This document contains no calculations or measurements, only machine-learned estimates of what each named method would give. Some random noise has been added.

What does surrogate HSE06 hybrid DFT give for the binding energy E_b for neutral pair from neutral constituents (positive means attraction) of the complex formed by vanadium in an interstitial position and Pd in an interstitial position in rutile GeO2? 1.5 eV.
The surrogate HSE06 hybrid DFT data give the neutral binding energy (referenced to the two isolated neutral defects, positive if pairing is favoured) for one Ga atom in place of a host W atom adjacent to an added H atom on top of the layer in monolayer WSe2 as about 1.85 eV.
The surrogate HSE06 hybrid DFT prediction for the binding energy (positive if they attract) (between neutral defects) of the W-B pair (W_Ge–B_Si) in zinc-blende GeSi (long-range-ordered alloy) is about 0.7 eV.
The binding energy (positive if they attract) (between neutral defects) obtained with surrogate HSE06 hybrid DFT for a vacancy of Se next to Ni on Zn's site in zinc-blende ZnSe (F-43m) is 1.8 eV.
The entry for S on Ge's site next to Ti on Ge's site in diamond-cubic Ge (Fd-3m) records the surrogate HSE06 hybrid DFT binding energy (positive if they attract) (between neutral defects) as about 1.40 eV.
The capture energy (drop in energy on adding one neutral interstitial to the neutral cluster) obtained with surrogate HSE06 hybrid DFT for the defect in diamond-cubic germanium made by adding an extra Ru atom between lattice sites to the vacancy-dopant cluster Bi3V is about 1.31 eV.
In the surrogate r²SCAN+rVV10 description of a film of Sb(0001) on LaPO4(010) with a sheet density of 3.1e14 S atoms per cm² at the interface (remark: this method failed a lab check: a work of adhesion's change between two substrates), the interfacial work of separation (both surfaces relaxed, impurity retained by the one that binds it more strongly) is about 0.4 J m⁻².
This section concerns a vacancy–N defect pair (V_Si–N_Ge) in zinc-blende Si0.5Ge0.5 (F-43m, ordered mixed crystal), whose binding energy (isolated defects minus complex) for neutral pair from neutral constituents in surrogate HSE06 hybrid DFT is about 2.3 eV.
The binding energy (positive if they attract) (between neutral defects) for an Au-for-Ge substitution complexed with interstitial vanadium in zinc-blende Si0.5Ge0.5 (atomically ordered alloy), according to surrogate HSE06 hybrid DFT, is 1.7 eV.
For B-terminated ScB2(11-21) covered first with 6.0e14 atoms/cm² of S and then with W(110) (remark: not checked against measurements), the relaxed work of adhesion at the surrogate r2SCAN meta-GGA level of theory is about 1.78 J m⁻².
